Within ML-r²SCAN+rVV10 with HSE06 band edges, barium incorporated on the cadmium sublattice (Ba_{Cd}) in InCdAgSe3 (space group No. 8) (optimal growth conditions for forming the defect) (remark: further charges may be stable) is found to have a defect formation energy with EF halfway between the VBM and CBM of 1.47 eV.